# Learned estimates of DFT results for known or invented materials (not calculations)

[ML-HSE] rhombohedral CaBe2Te2 (R-3m, #166): estimated band gap = 0.51 eV
[ML-HSE] monoclinic Fr3NaAg2P2 (Pm, #6): estimated band gap = 1.36 eV
[ML-HSE] hexagonal SrPdHfTe3 (P-62m, #189): estimated band gap = 0.00 eV
[ML-HSE] hexagonal YTeF (P-6m2, #187): estimated band gap = 1.12 eV
[ML-HSE] monoclinic YPa3S9 (P21/m, #11): estimated band gap = 1.69 eV
[ML-HSE] SrBr6Ti12 (Pbcm): estimated band gap = 0.00 eV
[ML-HSE] monoclinic BaCa2B12O21 (Pm, #6): estimated band gap = 7.50 eV
[ML-GW (G0W0 from r2SCAN)] orthorhombic KGeSnF7 (Pmna, #53): estimated band gap = 7.56 eV
[ML-HSE] triclinic SrSn3F12 (P-1, #2): estimated band gap = 4.88 eV
[ML-HSE] NaMn(SSiN)3·3H2O (P-3): estimated band gap = 4.34 eV
[ML-HSE] orthorhombic Dy2OSe2 (Pnma, #62) (remark: 4f levels left out): estimated band gap = 2.49 eV
[ML-HSE] ThCl (R-3m): estimated band gap = 0.00 eV
[ML-HSE] cubic Fr2TlScF6 (Fm-3m, #225): estimated band gap = 6.30 eV
[ML-HSE] monoclinic Cs3NaNp2Se6 (C2/m, #12): estimated band gap = 2.13 eV
[ML-HSE] trigonal CaMgCdN2 (P3m1, #156): estimated band gap = 1.80 eV
[ML-HSE] Sr2InHfY6 (P21/c): estimated band gap = 0.00 eV